These calculated values have been blurred a little, so none is exact.

The approximate HSE06 result for the (2−/3−) defect level above the top of the valence band of a boron-for-silicon substitution next to a magnesium-for-silicon substitution in 4H-carborundum (P6₃mc) (remark: B_Si–Mg_Si can rearrange into a lower defect) is about 1.68 eV.
The value we adopt for the approximate HSE06 (−/2−) defect level above the top of the valence band of a germanium-for-aluminum substitution next to a scandium-for-aluminum substitution in wurtzite aluminium nitride (P6₃mc) (remark: some electrons of Ge_Al–Sc_Al(-2) may be the host's own) is 5.6 eV.
For a fluorine-for-oxygen substitution next to a missing oxygen atom in alpha-quartz germanium oxide (P3₁21), the (+/−) defect level above the top of the valence band at the approximate PBE0 level of theory is 5.1 eV.
If approximate r2SCAN is used for Ge on Y's site next to interstitial O in cubic Y2O3 (Ia-3) (remark: Ge_Y–O_i(-1) is lower with its parts further apart), the resulting (−/3−) defect level above the top of the valence band is 2.91 eV.
If you need the (0/2−) defect level above the top of the valence band for a gallium-for-silicon substitution next to sodium in an interstitial position in α-quartz silicon dioxide (remark: the host may rearrange around Ga_Si–Na_i(-2); Ga_Si–Na_i(-2) may not be converged; some electrons of Ga_Si–Na_i(-2) may be the host's own), approximate PBE0 gives 7.7 eV.
The short answer is that the approximate r2SCAN (5+/3+) defect level above the top of the valence band for a carbon-for-oxygen substitution next to a gallium-for-hafnium substitution in ordered Hf₀.₅Zr₀.₅O₂ (Pc, ordered mixed crystal) (remark: the host may rearrange around C_O–Ga_Hf(+5); C_O–Ga_Hf(+5) may not be converged) is about 1.6 eV.
With approximate PBE0, the (+/0) defect level above the top of the valence band for a strontium-for-hafnium substitution in o-hafnium dioxide (Pca2₁) (remark: the host may rearrange around Sr_Hf(+1)) is about 1.11 eV.
The short answer is that the approximate r2SCAN (3+/+) defect level above the top of the valence band for a sulfur-for-oxygen substitution next to a scandium-for-hafnium substitution in monoclinic hafnium dioxide (P2₁/c) (remark: a level of S_O–Sc_Hf may be missing) is 0.84 eV.
In this work, the (+/0) defect level above the top of the valence band for a boron-for-silicon substitution next to lithium in an interstitial position in quartz (silicon dioxide) (P3₂21) at the approximate PBE0 level is 1.54 eV.
